Estimates for ideal, clean interfaces

{"formula": "TaAs(001) (I4₁md)/LiH(100) (Fm-3m)", "xc": "estimated r²SCAN+rVV10", "remark": "this method failed a lab check: work of separation", "work of separation [J m-2]": 0.31}